SrCa3Y8Th4Te6S18 (space group P-1) by ML-r²SCAN+rVV10 => electron effective mass m* 0.8 mₑ
α-cristobalite-structured SiO2(101)/V(110) interface by ML-r²SCAN+rVV10 with HSE06 band edges => n-SBH 3.2 eV
RuSr2IO6 (space group No. 14), neutral V(O), O-rich chemical potentials by ML-DFT-r2SCAN => ΔEf 2.5 eV
RhGa on O-terminated diamond(001) by ML-r²SCAN with HSE06 band edges (remark: this method failed a lab check) => n-SBH 3.4 eV
hafnium trisulfide (HfS3) (space group No. 63), N(S) by ML-r²SCAN+rVV10 with HSE06 band edges (remark: further charges may be stable) => (0/+1) donor level above the valence band 0.1 eV
Bi2SeS2 homobilayer by ML-r²SCAN+rVV10 (remark: this method failed a lab check) => interfacial work of separation 0.27 J/m^2
Li4Na2CsB7O14 (space group No. 2) by ML-DFT-r2SCAN => electron effective mass m* 0.6 mₑ
Zn(10-10)–monolayer SnS2 interface by ML-r²SCAN+rVV10 => rigid work of separation 0.5 J/m^2
non-crystalline (SiO2)0.56(Sc2O3)0.143(MgO)0.297 by an ML model of a learned potential => ρ 2.8 g/cm^3
Ga5Cu6Ca3 (space group No. 71) by ML-DFT-r2SCAN => unscreened plasma frequency ωp from the r²SCAN functional 4.5 eV
AlP(100)/Lu2WO6(001) interface by ML-r²SCAN+rVV10 with HSE06 band edges => VBM of AlP relative to Lu2WO6 3.2 eV
AgTmBaS3 (space group No. 63) by ML-DFT-HSE06 => ion-clamped dielectric constant 5.6
Zn5Mg4Ca6Ba5O20 (space group No. 63) by ML-r²SCAN+rVV10 => G 61 GPa
non-crystalline Ge5Sb67Te10Se18 by ML-r²SCAN with HSE06's shift (remark: a learned potential made the glass; this method failed a lab check) => estimated Tauc optical gap 0.3 eV
Zr2PtSi2O7Br (space group P4bm) by ML-DFT-HSE06 => estimated E_gap 1.4 eV
MoIr in contact with 6H-SiC(000-1) by ML-DFT-r2SCAN => interface energy per unit area 1.3 J/m^2